Estimates, from a fitted model

# ML-estimated thermal conductivity κ [W/mK]; ML-estimated formation enthalpy [eV/atom]; ML-estimated volume per atom V₀ [Å³]; ML-estimated characteristic Debye temperature [kelvin]; ML-estimated Youngs modulus [GPa]
HoRh$_4$Ge$_{12}$ 6.3, -0.41, 17.3, 314, 132
La$_2$C$_2$O$_7$ 2.15, -2.81, 12.8, 401, 101
Sr$_3$Ga$_2$N$_4$ 2.96, -0.83, 16.0, 389, 131
orthorhombic CsGdHgTe$_3$ [#63] 0.53, -1.12, 37, 126, 29.6
Rb3Sb2I6F3 0.333, -1.47, 36, 125, 18.1
Zn$_3$SnO 18.4, -0.46, 16.3, 203, 46.4
TiH$_4$ 14.7, -0.17, 6.6, 594, 85
Ni$_5$N$_6$ 22.6, 0.13, 9.2, 536, 230
BaEuSiS$_4$ 1.18, -1.91, 25, 246, 53
CuGaS$_{1.66}$Se$_{0.34}$ 3.26, -0.71, 19.2, 329, 93
Mn$_3$Te$_6$Ge$_2$ 1.60, -0.34, 28, 156, 36.4
Si$_3$NiP$_{3.6}$Sb$_{0.4}$ 6.4, -0.31, 17.8, 507, 142
Na$_2$NiBr$_4$ 0.99, -1.34, 26, 186, 26.4
trigonal TmMg$_2$Sb$_2$ [#164] 3.07, -0.75, 27, 260, 79
ScB0.92La0.08O3 9.4, -3.41, 10.6, 642, 176
Rb2TiPb4Br14 0.303, -1.23, 33, 113, 17.3
Tm$_2$GaAs$_2$ 4.69, -1.22, 23, 269, 112
Ca$_2$MgGe$_2$NiO$_8$ 2.08, -2.50, 12.5, 423, 95
Si$_2$Ag$_8$Sb 24.3, 0.02, 17.6, 205, 78
monoclinic GdS$_2$ [#12] 2.08, -1.96, 21, 295, 99
Ho$_2$W$_4$O$_{11}$ 3.95, -2.65, 12.2, 398, 201
CaMn$_{0.25}$Zn$_{0.75}$Bi$_2$ 8.0, -0.49, 28, 156, 48.4
rhombohedral Bi$_{0.99}$Sb$_{0.01}$ [#166] 10.3, 0.00, 35, 119, 35.1
Ni4TbSb12 10.4, -0.31, 23, 263, 116